hexagonal SrP(10-10)/orthorhombic Ag3AsS4(010) heterojunction; ML-r²SCAN+rVV10 with HSE06 band edges; valence band offset of the film with respect to the substrate: 0.75 eV
α2-Ti3Al(10-10)/cubic TiPtGe(110) interface; ML-r²SCAN+rVV10 with HSE06 band edges (remark: this method failed a lab check); Schottky barrier to the conduction band: 0.92 eV
film of cubic CuCl(110) on tetragonal CuInSe2(110); ML-r²SCAN+rVV10 (remark: this method failed a lab check); work of interfacial separation: 0.69 J m⁻²
FeLaF6 (R-3), (10-14) surface, from the bulk band edges; ML-r²SCAN+U; ionization potential (IP): 9.49 eV